{"formula": "ZrTe3O8", "sg": "Pbcm, #57", "xc": "ML-r2SCAN meta-GGA", "shear modulus [GPa]": 35}